Estimated by a model fitted to DFT

{"compound": "gallium fluoride (0001) with a CaMg2Bi2(0001) overlayer", "method": "ML-predicted r2SCAN+rVV10", "work of separation W_sep [J/m^2]": 1.97}
{"compound": "niobium-germanium(110) with a V8N(100) overlayer", "method": "ML-predicted r2SCAN+rVV10", "work of separation W_sep [J/m^2]": 4.9}
{"compound": "Nb(110) on TiC(001) (rock salt structure)", "method": "ML-predicted r2SCAN+rVV10", "remark": "this method has passed no lab check, and failed one on pairs that react", "work of separation W_sep [J/m^2]": 3.76}
{"compound": "P6/mmm SrAg5(0001) on Pm-3m ThTe(111)", "method": "ML-predicted r2SCAN+rVV10", "work of separation W_sep [J/m^2]": 2.22}
{"compound": "strontium pyrotantalate (010) with a Ba2ZnN2(101) overlayer", "method": "ML-predicted r2SCAN+rVV10", "work of separation W_sep [J/m^2]": 0.69}
{"compound": "antimony triiodide (10-11) with a K2PtS2(001) overlayer", "method": "ML-predicted r2SCAN+rVV10", "work of separation W_sep [J/m^2]": 0.34}
{"compound": "Co2FeAl(100) with a CoPt(001) overlayer", "method": "ML-predicted r2SCAN+rVV10", "work of separation W_sep [J/m^2]": 4.3}
{"compound": "Cu15Si4(110) with a ZrRu(100) overlayer", "method": "ML-predicted r2SCAN+rVV10", "work of separation W_sep [J/m^2]": 3.94}